These calculated values have been blurred a little, so none is exact

approximate HSE06 run on monoclinic HfO2 (P21/c), nearest-neighbour configuration of substitutional Mg on the Hf site and the Mg_Hf substitutional defect (remark: the host may rearrange around Mg_Hf–Mg_Hf(-1)) finished: binding energy of the complex formed via Mg_Hf(-1) + Mg_Hf(0) → Mg_Hf–Mg_Hf(-1) = 1.18 eV